Rough figures, taken from calculations and perturbed at random

Crystal  Symmetry  System  Functional  Remark  Result
hafnon, HfSiO4  -  La on Hf's site next to N on O's site  approximate HSE06  La_Hf–N_O(+1) has rearranged away from the named sites; the host may rearrange around La_Hf–N_O(+1)  transition level above valence band (+1/0) 1.22 eV
β-Si3N4  -  B substituting for Si next to Mg substituting for Si  approximate HSE06  -  binding energy at E_F = mid-gap -0.81 eV
rutile GeO2  P42/mnm  substitutional Ga on the Ge site in the first coordination shell of Si on the Ge sublattice  approximate HSE06  -  E(+1/0) − E_VBM 0.38 eV
InGaZnO4  P2/m  Li_Zn substitutional defect and Li at a site normally held by Zn side by side, an ordered alloy  approximate HSE06  the host may rearrange around Li_Zn–Li_Zn(0)  neutral binding energy 0.24 eV
germanium  -  nearest-neighbor pair of a germanium vacancy and bismuth at a germanium site  approximate HSE06  -  complex binding energy for total charge -3 1.99 eV
monoclinic HfO2  -  H atom at an interstitial site beside a Sr atom occupying a Hf site  approximate HSE06  the host may rearrange around Sr_Hf–H_i(+2); a lower state of Sr_Hf–H_i(+2) may be missing; the host may rearrange around Sr_Hf(+1)  binding energy (positive if they attract) (Sr_Hf(+1) + H_i(+1) → Sr_Hf–H_i(+2)) 0.21 eV
silicon  -  In in place of one Si atom paired with Se replacing a Si atom  approximate HSE06  -  +1/0 level below the conduction band minimum 0.07 eV
rutile SnO2  -  complex of Ga replacing a Sn atom and substitutional Sb on the Sn sublattice  approximate HSE06  -  reaction energy gain for Ga_Sn(-1) + Sb_Sn(+1) → Ga_Sn–Sb_Sn(0) 0.57 eV
4H-SiC  P63mc  first-neighbour pair formed by the Si-on-C substitution and substitutional Cl on the C site  approximate HSE06  -  E(+1/0) − E_VBM 2.69 eV
TiSi2  Fddd  Ge_Ti bound to a nearest-neighbour Ti vacancy, C54  approximate r2SCAN  -  migration enthalpy (along [1 0 -1]) 2.71 eV
CuAu-type InGaAs2  -  complex of a Zn atom occupying a Ga site and a vacant As site, an ordered alloy  approximate HSE06  -  transition level above valence band (+2/0) 0.09 eV
bixbyite In2O3  -  Ga on In's site next to Hf on In's site  approximate HSE06  -  binding energy evaluated at the conduction band's bottom -0.15 eV